## Gd4GaTe3 (P2/c)
ML-DFT (r2SCAN) results
modulus of rigidity (G): 34.1 GPa

## MgBGaO$_{4}$ (P4$_{1}$22, #91)
ML-DFT (r2SCAN) results
modulus of rigidity (G): 116 GPa

## ReCd$_{3}$Ca$_{2}$PS$_{7}$ (P-43m, #215)
ML-DFT (r2SCAN) results
modulus of rigidity (G): 8.3 GPa

## Mg$_{5}$Ti$_{3}$SiPd$_{3}$ (I4$_{1}$/amd, #141)
ML-DFT (LDA) results
modulus of rigidity (G): 44.7 GPa

## Ti$_{3}$RbAlMg$_{3}$N$_{8}$ (R-3m, #166)
ML-DFT-PBEsol results
modulus of rigidity (G): 102 GPa

## GeBiSb$_{3}$AsS$_{9}$ (C2/m, #12)
ML-r2SCAN+rVV10 results
modulus of rigidity (G): 15.3 GPa

## Mn$_{5}$ZnS$_{8}$ (I-4m2, #119)
ML-DFT (r2SCAN) results
modulus of rigidity (G): 23.8 GPa

## NaPS$_{4}$ (Pbcn, #60)
ML-DFT (r2SCAN) results
modulus of rigidity (G): 6.0 GPa

## ZnPdLa$_{4}$ (P4/mcc, #124)
ML-DFT (r2SCAN) results
modulus of rigidity (G): 11.9 GPa

## BaY3Mg2Pd3Pt3 (C2/m)
ML-DFT (r2SCAN) results
modulus of rigidity (G): 27.6 GPa

## Ga$_{4}$CoLa (P4/mmm, #123)
ML-DFT (r2SCAN) results
modulus of rigidity (G): 50 GPa

## Ni$_{2}$TiMg$_{3}$ (Fd-3m, #227)
ML-DFT (r2SCAN) results
modulus of rigidity (G): 56 GPa